ML-DFT (PBEsol) predicts that NpCeCa2O6 (No. 1) has a shear modulus of 47.5 GPa.

ML-DFT (r2SCAN) gives AgCsSiO3 (No. 2) an electronic permittivity by r2SCAN of 2.96.

ML-DFT (r2SCAN) gives the dilute limit of Si doping in Al a heat of solution from its element of 0.66 eV.

ML-DFT (r2SCAN) predicts that the (01-11) surface of Y3B4Bi2 (P-3m1) has a work function of 3.60 eV.

ML-r2SCAN+rVV10 with HSE06 band edges predicts that Fm-3m Na2O(110) on I-42d CuGaS2(101), fit 2 has a valence offset (film less substrate) of -1.29 eV.

ML-DFT (r2SCAN) gives Na2Rb4Ge4Se2O13 (No. 14) an electron effective mass of 1.07 m_e.

ML-DFT (r2SCAN) gives a-SiO2/(Ba,Ti)Ox/a-HfO2 (Ba:Ti = 50:50 in the interlayer) (remark: a learned potential made the glass; this method failed a lab check; the HfO2 is largely crystalline) a threshold shift of -0.776 V.

ML-DFT (r2SCAN) predicts that Ni6Cr6TiTa3 (No. 81) has a bulk modulus of 182 GPa.

ML-r2SCAN+rVV10 predicts that amorphous gallium titanium oxide (Ga0.72Ti0.28O1.64) (remark: a learned potential made the glass) has a density of 4.78 g/cm³.

ML-DFT (r2SCAN) predicts that Hf2Ti3Ge (P-1) has a plasma frequency of 1.80 eV.

ML-r2SCAN+rVV10 predicts that the As–Al antisite pair in ordered AlAs0.5P0.5 (No. 115) (charge: 0) has an energy to exchange two nearby atoms of 3.20 eV.

ML-DFT (r2SCAN) gives Y2Zn2Si4AgPd9 (No. 115) an estimated band gap of 0.00 eV.

ML-DFT (r2SCAN) predicts that Pu2CuPd6 (No. 136) has an estimated band gap of 0.00 eV.

ML-r2SCAN+rVV10 predicts that ordered PuCuBr0.75Cl5.25 (No. 12) has a bulk modulus of 18.6 GPa.

ML-r2SCAN+rVV10 gives PaLi2Tl2Se4 (No. 12) (calculated at 300 K) an isotopically pure lattice thermal conductivity of 0.83 W/(m K).

ML-r2SCAN+D3 gives a-Se-Te-As-Ge (29 at.% Te, 13 at.% As and 9 at.% Ge, balance Se) (remark: a learned potential made the glass) a formation energy of -0.01 eV/atom.

ML-DFT (r2SCAN) predicts that Al2MnMo (No. 99) has a plasma frequency of 2.76 eV.

ML-r2SCAN+rVV10 predicts that amorphous zirconium silicon lanthanum oxide (Zr0.67Si0.19La0.14O1.93) (remark: a learned potential made the glass) has a formation energy of -3.56 eV/atom.

ML-DFT (r2SCAN) predicts that amorphous Ge44Si29Mg27 oxide (remark: a learned potential made the glass) has an estimated gap with tail states of 3.73 eV.

ML-r2SCAN+rVV10 predicts that Sn8Ga3K21Cl48 (No. 4) has a hole mass of 7.3 m_e.

an ML model of a learned potential gives amorphous Al56Sr31Y13 oxide a density of 3.72 g/cm³.

ML-r2SCAN+rVV10 gives the FeCl2 bilayer (remark: this method failed a lab check) a work of separation of 0.207 J/m².

ML-r2SCAN+rVV10 with HSE06 band edges gives antisite tellurium on the copper sublattice in ordered K0.5Li0.5CuTe (No. 12) (in the growth regime where the defect forms most readily) (remark: further charges may be stable) a formation energy with Fermi level in mid gap of 1.75 eV.

ML-DFT (r2SCAN) predicts that the C7H7N2O8Pr(1 0 0) surface (No. 2) (from the bulk band edges) (remark: 4f levels left out) has an ionization potential of 6.65 eV.

an ML model of a learned potential predicts that amorphous Ga25Te59S16 has a density of 5.05 g/cm³.

ML-DFT (r2SCAN) predicts that Sr2Ir2Ag3Ga (Cm) has a shear modulus of 26.7 GPa.

ML-RPBE predicts that the (210) surface of Rh6GaGe (Fm-3m) has an adsorption energy of N by RPBE of -0.01 eV.

ML-DFT (r2SCAN) gives Ba5Zn2Ga (I4/mcm) a plasma frequency of 1.69 eV.

ML-hybrid DFT (HSE06) gives a rhodium substitutional on oxygen in TaOI2 (No. 12) (remark: further charges may be stable) a transition level above valence band (+1/0) of 0.55 eV.

ML-DFT (r2SCAN) predicts that the PtRhRuNi(1 1 2) surface (No. 119) has a surface energy of 2.16 J/m2.

ML-r2SCAN+rVV10 with HSE06 band edges gives CsCuO(100) on Sr2Nb2O7(010) a valence offset (film less substrate) of 3.05 eV.

ML-r2SCAN with HSE06 band edges predicts that YNi on AlGaN2(10-10) (remark: this method failed a lab check) has an electron barrier of 1.81 eV.